Crystal & Symmetry & Functional & Cohesive energy [eV per atom] \\
\hline
CuNb$_{3}$(ClO$_{4}$)$_{6}$ & R3 & ML-r²SCAN & 3.9 \\
LaNiSn$_{2}$ & P2$_{1}$/m & ML-r²SCAN & 4.5 \\